Surrogate-model predictions

Within estimated r2SCAN+rVV10, Fm-3m Pd(111) on P63/mmc Nb2GaC(0001) is found to have a work of separation of 5.45 J/m².
Within estimated r2SCAN+rVV10, hexagonal BaNiO3(11-20) covered by tetragonal Zr2Si(211) (remark: this method failed a lab check: work of separation) is found to have a work of separation of 4.37 J/m².